Predictions of a model fitted to DFT for known or invented materials (not simulated directly)

KNaGa2BiSb7 [Pmn21], Sb vacancy by ML-DD-RSH-CAM (remark: further charges may be stable) → charge-state transition level (+/0) referenced to the VBM 0.3 eV
N8H8O2 [No. 57], H vacancy (VH) by ML-r2SCAN+rVV10 with HSE06 band edges (remark: further charges may be stable) → charge-state transition level (+/0) referenced to the VBM 1.0 eV
Ca2(BrO3)(OH)3 [P-62m], F on O's site by ML-DFT-HSE06 (remark: further charges may be stable) → charge-state transition level (+/0) referenced to the VBM 1.9 eV
K9CaMg2S12 [No. 17], K on the S site (KS) by ML-DFT-HSE06 (remark: further charges may be stable) → charge-state transition level (+/0) referenced to the VBM 1.0 eV
C12H10Br2O3 [No. 2], Se substitutional on O (SeO) by ML-r2SCAN+rVV10 with HSE06 band edges (remark: further charges may be stable) → charge-state transition level (+/0) referenced to the VBM 0.4 eV
NaLi2YBi2 [No. 164], Li self-interstitial (Li_i) by ML-r2SCAN+rVV10 with HSE06 band edges (remark: further charges may be stable) → charge-state transition level (+/0) referenced to the VBM 0.2 eV
Ni2SiO4 [No. 62], O self-interstitial (O_i) by ML-DD-RSH-CAM (remark: further charges may be stable) → charge-state transition level (+/0) referenced to the VBM 1.9 eV
Ba3GaN3H2 [No. 4], N on the H site (NH) by ML-DD-RSH-CAM (remark: further charges may be stable) → charge-state transition level (+/0) referenced to the VBM 1.0 eV